Estimates, from a fitted model

pretty sure the ML-estimated refractive index of SnGaCrO4 is 2.24

pretty sure the ML-estimated refractive index of H2FeCl4 is 1.65

pretty sure the ML-estimated refractive index of Mo3Mg2Cs2Se12 is 2.45

pretty sure the ML-estimated refractive index of AgHgIO is 2.39